At the ML-r2SCAN with HSE06 band edges level, La on Rb's site in RbLaGa4S8 (space group Fddd) (in the growth that favours it most) (remark: further charges may be stable) shows a midgap formation energy of 0.66 eV.